| formula | space group | theory | result |
|---|---|---|---|
| Au3 Co2 Th1 | Cmmm | ML-r²SCAN, quasi-harmonic to first order | mean linear thermal expansion at 300 K by r2SCAN 14 10⁻⁶/K |
| BaSrO2 | Pm | ML-r²SCAN, quasi-harmonic to first order | mean linear thermal expansion at 300 K by r2SCAN 13 10⁻⁶/K |
| K3 Sb23 Sr1 | I4mm | ML-r²SCAN, quasi-harmonic to first order | mean linear thermal expansion at 300 K by r2SCAN 20 10⁻⁶/K |
| Zr4Ge2Bi | Cmce | ML-r²SCAN+rVV10 | mean linear thermal expansion at 300 K 9 ppm/K |
| Na2Cd3S6 | P-4m2 | ML-r²SCAN+rVV10 | mean linear thermal expansion at 300 K 18 ppm/K |
| Pr4InNi | Pmc21 | ML-r²SCAN, quasi-harmonic to first order | mean linear thermal expansion at 300 K by r2SCAN 12 10⁻⁶/K |
| Fe6 Ge6 Hf1 | P6/mmm | ML-DFT-r2SCAN | mean linear thermal expansion at 300 K 12 ppm/K |
| Au1 Ba6 Rh1 | C2/m | ML-DFT-r2SCAN | mean linear thermal expansion at 300 K 17 ppm/K |
| Ag1 Al3 P2 Se2 | P-4m2 | ML-r²SCAN+rVV10, quasi-harmonic to first order | mean linear thermal expansion at 300 K by r2SCAN 4 10⁻⁶/K |
| Ta2VC3 | P-3m1 | ML-r²SCAN, quasi-harmonic to first order | mean linear thermal expansion at 300 K by r2SCAN 6 10⁻⁶/K |
| C1 Co4 Ga1 | P3m1 | ML-r²SCAN, quasi-harmonic to first order | mean linear thermal expansion at 300 K by r2SCAN 11 10⁻⁶/K |
| YAl5In2Te2O18 | R3m | ML-r²SCAN, quasi-harmonic to first order | mean linear thermal expansion at 300 K by r2SCAN 5 10⁻⁶/K |